Machine-learning estimates, not calculations

| compound | symmetry | case | functional | result |
|---|---|---|---|---|
| diamond-cubic Ge | - | Bi_Ge-Cl_i pair | estimated HSE06 | binding energy with pair and constituents neutral 0.41 eV |
| corundum (Al2O3) | - | Be at an Al site paired with a H interstitial | ML-predicted HSE06 | binding energy (positive if they attract) (between neutral defects) 6.12 eV |
| wurtzite AlN | - | Mn on the Al sublattice next to an extra Co atom between lattice sites | ML-HSE06 | complex binding energy, Mn_Al(0) + Co_i(+2) → Mn_Al–Co_i(+2) 0.72 eV |
| 4H-SiC | - | La at a site normally held by Si as a nearest neighbour of an interstitial Be atom | surrogate HSE06 | equilibrium binding energy at the conduction band's bottom 0.56 eV |
| diamond cubic Si | Fd-3m | complex of Ag in place of one Si atom and a Cr interstitial | ML-estimated HSE06 | binding energy (positive if they attract) (Ag_Si(0) + Cr_i(+1) → Ag_Si–Cr_i(+1)) 1.03 eV |
| anatase TiO2 | - | silicon on the titanium site beside arsenic in place of one titanium atom | estimated HSE06 | charge-conserving binding energy for As_Ti(+1) + Si_Ti(+1) → As_Ti–Si_Ti(+2) 0.21 eV |
| bulk 2H-MoS2 | - | W substituting for Mo in the first coordination shell of As occupying one Mo site | surrogate HSE06 | binding energy for As_Mo(-1) + W_Mo(0) → As_Mo–W_Mo(-1) -0.09 eV |
| wurtzite GaN | P63mc | Cl_i defect as a nearest neighbour of substitutional Ge on the Ga site | ML-predicted HSE06 | binding energy of the pair in charge state 0 0.59 eV |
| bixbyite In2O3 | Ia-3 | nearest-neighbor pair of Ti replacing an In atom and Ca at an In site | ML-HSE06 | binding energy (positive if they attract) (between neutral defects) 2.56 eV |
| rock-salt MgO | - | one Hf atom in place of a host Mg atom paired with substitutional Y on the Mg site at nearest-neighbour distance | ML-estimated HSE06 | binding energy evaluated at the conduction band's bottom 0.9 eV |
| beta-Ga2O3 | C2/m | Be occupying one Ga site as a nearest neighbour of Mo occupying one Ga site | surrogate HSE06 | binding energy, neutral complex from neutral partners 2.5 eV |
| ferroelectric orthorhombic HfO2 | - | nearest-neighbor pair of a Zr atom occupying a Hf site and Mo substituting for Hf | ML-HSE06 | binding energy (positive if they attract) (Mo_Hf(-3) + Zr_Hf(0) → Mo_Hf–Zr_Hf(-3)) 0.13 eV |
| monoclinic ZrO2 | - | As_O-O_i complex | ML-predicted HSE06 | binding energy of the pair in charge state +7 1.53 eV |
| CuAu-I ordered InGaAs2 | P-4m2 | complex of W on the In site and Zn at a Ga site, an ordered alloy | ML-predicted HSE06 | binding energy for E_F pinned at the valence band's top 0.69 eV |
| InGaZnO4 | P2/m | Ti_Zn-V_In complex, an ordered alloy | estimated HSE06 | complex binding energy with E_F at the valence band's top 0.22 eV |
| hexagonal La2O3 | P-3m1 | complex of a C_O substitution and a vacant O site | surrogate HSE06 | binding energy (Fermi level at mid-gap) -0.48 eV |
| zinc-blende GaAs | F-43m | nearest-neighbour configuration of Sn at a site normally held by Ga and Ge at a site normally held by Ga | surrogate HSE06 | charge-conserving binding energy for Ge_Ga(+1) + Sn_Ga(+1) → Ge_Ga–Sn_Ga(+2) -0.28 eV |
| rutile GeO2 | - | interstitial Ni immediately neighbouring one H atom in an interstitial position | ML-HSE06 | complex binding energy with E_F at mid-gap -0.29 eV |
| cuprite Cu2O | - | single Mg atom replacing Cu and Re occupying one Cu site side by side | ML-predicted HSE06 | energy gain upon Mg_Cu(+1) + Re_Cu(+1) → Mg_Cu–Re_Cu(+2) -0.21 eV |
| zinc-blende GaP | - | single As atom replacing P in the first coordination shell of Si on the P sublattice | ML-HSE06 | binding energy when E_F lies at the valence band's top 0 eV |
| ZrSiO4 | I41/amd | Ti on the Zr site beside a Te_O substitution | ML-HSE06 | binding energy of the -1 complex 0.76 eV |
| HfZrO4 | Pc | Al_Zr-Li_Zr complex, an ordered alloy | ML-estimated HSE06 | binding energy (positive if they attract) (Al_Zr(0) + Li_Zr(0) → Al_Zr–Li_Zr(0)) 1.4 eV |
| zinc-blende SiGe | - | vacancy on the Si sublattice paired with the C_i defect at nearest-neighbour distance, an ordered alloy | surrogate HSE06 | pair binding energy (v_Si(-1) + C_i(0) → v_Si–C_i(-1)) 2.23 eV |
| diamond | - | Mo on the C site next to a vacancy on the C site | ML-HSE06 | binding energy, neutral complex from neutral partners 11.1 eV |